Estimated by a model fitted to DFT

ML-predicted HSE06 run on diamond, Ag_C-Si_C pair finished: pair binding energy at total charge -3 = -0.99 eV